Machine-learning estimates, not calculations

Compound  Space group  System  Theory  Result
hafnium dioxide (HfO$_{2}$)  Pca2$_{1}$, No. 29  F$_{O}$–Fe$_{Hf}$  ML-estimated DFT-HSE06  binding energy (positive if they attract) (Fermi level at the host's own trapped hole's level) -0.06 eV
4H-carborundum  -  Cl$_{C}$–Pd$_{C}$  ML-estimated DFT-HSE06  binding energy (positive if they attract) (Cl_C(+1) + Pd_C(-1) → Cl_C–Pd_C(0)) 1.66 eV
HfZrO4  Pc  Be on Hf's site next to W on Hf's site, an ordered alloy  ML-DFT-HSE06  binding energy (positive if they attract) (Be_Hf(-1) + W_Hf(+2) → Be_Hf–W_Hf(+1)) 0.8 eV
β-gallia  -  Ga$_{i}$–Mn$_{i}$  ML-estimated DFT-HSE06  binding energy (positive if they attract) (Ga_i(+3) + Mn_i(+1) → Ga_i–Mn_i(+4)) -0.68 eV